Estimated by a model fitted to DFT

Task: estimate the ML-estimated r2SCAN+rVV10 result for a Ta<sub>2</sub>Ni(110) [I4/mcm]/C(111) [Fd-3m] junction (remark: this method failed a lab check: work of separation).
Answer: work of separation per unit area 6.97 J/m^2